| crystal | symmetry | functional | shear elastic modulus [GPa] |
|---|---|---|---|
| V12Co2GaSi | Fm-3 | ML-PBEsol | 88 |